LaRuSn (Pnma) by ML-r²SCAN → heat of formation -0.54 eV per atom
Cr11Si24As (F222) by ML-r²SCANh → estimated band gap 0.08 eV